Estimated by a model fitted to DFT

Crystal, Space group, Case, Method, Remark, Result
zinc-blende ZnTe, -, Ti_Zn–As_Te complex, surrogate HSE06, -, E_bind for As_Te⁻ + Ti_Zn⁰ -> (As_Te–Ti_Zn)⁻ (energy released on pairing) 0.24 eV
4H-SiC, P63mc, N on C's site next to interstitial Li, ML-predicted HSE06, -, E_bind for N_C⁺ + Liᵢ⁻ -> (N_C–Liᵢ)⁰ (energy released on pairing) 1.18 eV
zinc-blende GaAs, F-43m, Sn on Ga's site next to interstitial N, ML-predicted HSE06, -, E_bind for Fermi energy at the valence band edge (energy released on pairing) -0.19 eV
2H-WSe₂, -, Mo_W–Ba_W complex, estimated HSE06, -, E_bind for Ba_W²⁻ + Mo_W⁰ -> (Ba_W–Mo_W)²⁻ (energy released on pairing) -0.09 eV
2H-WS2, P63/mmc, Ga on S's site next to interstitial O, ML-HSE06, -, E_bind for Ga_S⁰ + Oᵢ⁰ -> (Ga_S–Oᵢ)⁰ (energy released on pairing) 0.7 eV
zinc-blende GaSb, "F-43m, cubic", "Se hopping between interstitial positions, charge state 0", ML-estimated HSE06, -, migration barrier 0.92 eV
diamond cubic Si, "Fd-3m, cubic", Liᵢ–Crᵢ complex, estimated HSE06, -, E_bind for Crᵢ⁰ + Liᵢ⁺ -> (Crᵢ–Liᵢ)⁺ (energy released on pairing) 0.34 eV
rutile SnO₂, -, Feᵢ–C_Sn complex, ML-estimated HSE06, shallow levels aren't counted, ε(+/0) − Ev 2.61 eV
diamond-cubic C, "Fd-3m, cubic", "vacancy-assisted diffusion of substitutional Ti on C sites, charge state +1", estimated r2SCAN, -, migration barrier 8.2 eV
HfO₂, "Pca2₁, orthorhombic", vanadium interstitial defect paired with a Hf-site vacancy, ML-HSE06, shallow levels aren't counted, Ec − ε(2-/3-) 1.68 eV
HfSiO₄, "I4₁/amd, tetragonal", Y_Hf–I_O complex, estimated HSE06, -, E_bind for neutral defects (energy released on pairing) 6.33 eV
B3 AlAs, -, Si_Al–La_Al complex, estimated HSE06, -, E_bind for Fermi energy at the conduction band edge (energy released on pairing) 0.14 eV